Surrogate-model predictions for materials that may not exist

[ML-r2SCAN] amorphous SiO2/HfO2 stack with an oxide layer whose cations are 50% lanthanum and 50% titanium at a combined areal density of 3.6×10¹⁴ cm⁻² (remark: a learned potential made the glass; this method failed a lab check; the HfO2 is largely crystalline): change in threshold voltage = -0.355 V